* melt-quenched amorphous silicon lanthanum boron oxynitride (Si0.79La0.18B0.03O1.474N0.281): ML-r2SCAN+rVV10 (remark: a learned potential made the glass) ΔE_f -2.8 eV/atom
* Mg20Bi6As4O45 [No. 165]: ML-r2SCAN bulk modulus B 139 GPa